Surrogate-model predictions

{"compound": "tantalum diboride (10-11) on a cobalt chromite (110) substrate", "method": "ML-predicted r2SCAN+rVV10", "remark": "this method failed a lab check: work of separation", "work of separation (WoS) [J m⁻²]": 1.84}
{"compound": "BaNb4O6 (100) on a hexagonal niobium nitride (10-10) substrate", "method": "ML-predicted r2SCAN+rVV10", "work of separation (WoS) [J m⁻²]": 3.88}
{"compound": "PrHg (110) on a RbHoO2 (0001) substrate", "method": "ML-predicted r2SCAN+rVV10", "remark": "this method failed a lab check: work of separation", "work of separation (WoS) [J m⁻²]": 0.28}
{"compound": "copper diselenide (101) on a TaNi2 (001) substrate", "method": "ML-predicted r2SCAN+rVV10", "work of separation (WoS) [J m⁻²]": 3.23}
{"compound": "iridium oxide (100) on an yttrium nitride (100) substrate", "method": "ML-predicted r2SCAN+rVV10", "remark": "this method failed a lab check: work of separation", "work of separation (WoS) [J m⁻²]": 1.67}
{"compound": "indium(I) iodide (111) on a lanthanum oxysulfide (01-11) substrate", "method": "ML-predicted r2SCAN+rVV10", "work of separation (WoS) [J m⁻²]": 0.39}
{"compound": "cubic cadmium sulfide (110) on a dysprosium oxytelluride (103) substrate", "method": "ML-predicted r2SCAN+rVV10", "work of separation (WoS) [J m⁻²]": 0.69}
{"compound": "zinc oxide (10-10) on a tin telluride (100) substrate", "method": "ML-predicted r2SCAN+rVV10", "work of separation (WoS) [J m⁻²]": 0.82}
{"compound": "titanium monoxide (201) on a V3B4 (001) substrate", "method": "ML-predicted r2SCAN+rVV10", "work of separation (WoS) [J m⁻²]": 3.9}
{"compound": "hexagonal molybdenum ditelluride (0001) on a palladium thiophosphate (0001) substrate", "method": "ML-predicted r2SCAN+rVV10", "work of separation (WoS) [J m⁻²]": 0.16}
{"compound": "R-3m PtCoO2(01-12) on P4/mmm FePt(101)", "method": "ML-predicted r2SCAN+rVV10", "work of separation (WoS) [J m⁻²]": 2.59}
{"compound": "Pm-3m Ba3SnO(100) on P63/mmc Tb(10-10)", "method": "ML-predicted r2SCAN+rVV10", "work of separation (WoS) [J m⁻²]": 1.36}
{"compound": "PtCoO2 (0001) on a copper indium diselenide (101) substrate", "method": "ML-predicted r2SCAN+rVV10", "remark": "this method failed a lab check: work of separation", "work of separation (WoS) [J m⁻²]": 3.06}
{"compound": "Ca4Bi2O (001) on a thorium disulfide (011) substrate", "method": "ML-predicted r2SCAN+rVV10", "work of separation (WoS) [J m⁻²]": 0.67}
{"compound": "scandium niobate (010) on an yttrium dititanate (100) substrate", "method": "ML-predicted r2SCAN+rVV10", "work of separation (WoS) [J m⁻²]": 1.47}
{"compound": "chromium (110) on a Bi3Se4 (0001) substrate", "method": "ML-predicted r2SCAN+rVV10", "work of separation (WoS) [J m⁻²]": 2.43}
{"compound": "tantalum diarsenide (20-1) on a gold (110) substrate", "method": "ML-predicted r2SCAN+rVV10", "work of separation (WoS) [J m⁻²]": 1.86}
{"compound": "dimolybdenum boride (001) on a PaIr3 (100) substrate", "method": "ML-predicted r2SCAN+rVV10", "work of separation (WoS) [J m⁻²]": 6.3}
{"compound": "dinickel silicide (001) on a zirconium monotelluride (10-11) substrate", "method": "ML-predicted r2SCAN+rVV10", "work of separation (WoS) [J m⁻²]": 3.19}
{"compound": "V2GaC (0001) on a Cr3C (010) substrate", "method": "ML-predicted r2SCAN+rVV10", "work of separation (WoS) [J m⁻²]": 6.05}
{"compound": "Fm-3m NbN(100) on I4/mcm Mo5Si3(101)", "method": "ML-predicted r2SCAN+rVV10", "work of separation (WoS) [J m⁻²]": 2.69}
{"compound": "Pd(111) on TiSi(001) (FeB structure)", "method": "ML-predicted r2SCAN+rVV10", "remark": "this method has passed no lab check, and failed one on pairs that react", "interfacial cleavage energy [J m⁻²]": 4.19}
{"compound": "zirconium (0001) on a FeSi-structured rhodium silicide (110) substrate", "method": "ML-predicted r2SCAN+rVV10", "remark": "this method has passed no lab check, and failed one on pairs that react", "interfacial cleavage energy [J m⁻²]": 3.96}
{"compound": "sodium bromide (100) on an AlInP2 (100) [zincblende (110)] substrate", "method": "ML-predicted r2SCAN+rVV10", "work of separation (WoS) [J m⁻²]": 0.25}